Surrogate-model predictions

tetragonal Ba2Nb5O9(001)/orthorhombic SiSe2(010) | ML-predicted r2SCAN+rVV10 (remark: this method failed a lab check: work of separation) | ideal work of separation (W_sep): 0.68 J m-2
Tl(0001)/anti-anatase-type Mo2N(100) | ML-predicted r2SCAN+rVV10 (remark: this method has passed no lab check, and failed one on pairs that react) | separation work: 1.63 J m-2
cubic CoSi2(110)/perovskite Ti3AlC(100) | ML-predicted r2SCAN+rVV10 | ideal work of separation (W_sep): 3.65 J m-2
A15 Cr3Si(110)/half-Heusler TaRuSb(110) | ML-predicted r2SCAN+rVV10 (remark: this method failed a lab check: work of separation) | ideal work of separation (W_sep): 4.36 J m-2